Predictions of a model fitted to DFT for known or invented materials (not simulated directly).

Calculations on monoclinic PtNiSe2 (P2_1/c) with ML-GW (G₀W₀@r2SCAN) yield a predicted VBM–CBM gap of 0.51 eV.
Calculations on orthorhombic MnZr2SrO6 (Amm2) with ML-DFT-HSE06 yield a predicted VBM–CBM gap of 3.72 eV.
Calculations on triclinic TiBi8F6 (P-1) with ML-DFT-HSE06 yield a predicted VBM–CBM gap of 0.79 eV.
Calculations on tetragonal Bi4Ni4ZrHf2 (I-42m) with ML-DFT-HSE06 yield a predicted VBM–CBM gap of 0.64 eV.
Calculations on KSi2O4(OH) (C2/m) with ML-DFT-HSE06 yield a predicted VBM–CBM gap of 6.74 eV.
With ML-DFT-HSE06, we obtain for monoclinic IrY2LiO6 (P2_1/c) a predicted VBM–CBM gap of 1.50 eV.
With ML-DFT-HSE06, we obtain for rhombohedral HSQ (R-3) a predicted VBM–CBM gap of 8.01 eV.
With ML-HSE06+D3, we obtain for trigonal GST-147 (P-3m1) a predicted VBM–CBM gap of 0.32 eV.
Calculations on tetragonal CuLaTe2 (P-42_1m) with ML-GW (G₀W₀@r2SCAN) yield a predicted VBM–CBM gap of 1.39 eV.
Calculations on orthorhombic calcium iodide (Pnnm) with ML-DFT-HSE06 yield a predicted VBM–CBM gap of 4.71 eV.
Calculations on rhombohedral HfVP3O12 (R3c) with ML-GW (G₀W₀@r2SCAN) yield a predicted VBM–CBM gap of 3.52 eV.
With ML-DFT-HSE06, we obtain for monoclinic CuIrPt4 (C2/m) a predicted VBM–CBM gap of 0.00 eV.
With ML-DFT-HSE06, we obtain for tetragonal Ga8Zn6PbSe20 (I-4) a predicted VBM–CBM gap of 1.28 eV.
With ML-DFT-HSE06, we obtain for tetragonal PtFr2H4 (I4/mmm) a predicted VBM–CBM gap of 3.67 eV.
With ML-DFT-HSE06, we obtain for monoclinic Mn3BaO6 (C2/m) a predicted VBM–CBM gap of 2.27 eV.
With ML-DFT-HSE06, we obtain for orthorhombic PdCu2Br5 (Cmcm) a predicted VBM–CBM gap of 0.00 eV.